Surrogate-model predictions

Compound & Symmetry & System & Functional & Remark & Result \\
\hline
4H-SiC & P63mc, #186 & Be-K pair (Be_{Si}–K_{Si}) & ML-predicted HSE06 hybrid DFT & shallow levels aren't counted & transition level below conduction band (-1/-2) 1.52 eV \\
alpha-quartz SiO2 & P3221 & K on Si's site next to Mg on Si's site & surrogate HSE06 hybrid DFT & shallow levels aren't counted & transition level below conduction band (-1/-2) 4 eV \\
CaF2 & Fm-3m, #225 & interstitial Si diffusion, fluorite-type, charge state 0 & estimated r2SCAN meta-GGA & - & migration barrier 0.89 eV \\
HfZrO4 & Pc, #7 & Ag-Al pair (Ag_{Zr}–Al_{Hf}), chemically ordered alloy & estimated HSE06 hybrid DFT & - & binding energy (positive if they attract) (between neutral defects) 1.27 eV \\
quartz-type GeO2 & - & Mg-Y pair (Mg_{Ge}–Y_{Ge}) & ML-HSE06 hybrid DFT & - & binding energy (positive if they attract) (Fermi level at the conduction band's bottom) -1.33 eV \\
wurtzite GaN & P63mc, #186 & Ta-K pair (Ta_{Ga}–K_{i}) & surrogate HSE06 hybrid DFT & shallow levels aren't counted & transition level above valence band (+2/+1) 2.43 eV \\
InGaZnO4 & P2/m & K on Zn's site next to Si on Ga's site, an ordered alloy & surrogate HSE06 hybrid DFT & - & binding energy (positive if they attract) (Fermi level at the conduction band's bottom) 0.59 eV \\
GaAs & F-43m, #216 & interstitial O diffusion, zinc-blende, charge state -2 & estimated r2SCAN meta-GGA & - & migration barrier 1.76 eV \\
m-HfO2 & - & Al-Be pair (Al_{Hf}–Be_{Hf}) & ML-predicted HSE06 hybrid DFT & - & binding energy (positive if they attract) (between neutral defects) 1.5 eV \\
wurtzite AlN & P63mc, #186 & Li-Ni pair (Li_{i}–Ni_{i}) & ML-HSE06 hybrid DFT & - & binding energy (positive if they attract) (Li_i(+1) + Ni_i(+2) → Li_i–Ni_i(+3)) -0.98 eV \\
LiTaO3 & R3c, #161 & interstitial Mn diffusion, rhombohedral, charge state +2 & ML-estimated HSE06 hybrid DFT & - & migration barrier 1.64 eV \\
C & Fd-3m, #227 & Be-N pair (Be_{C}–N_{i}) & ML-estimated HSE06 hybrid DFT & shallow levels aren't counted & transition level above valence band (-1/-2) 5.08 eV \\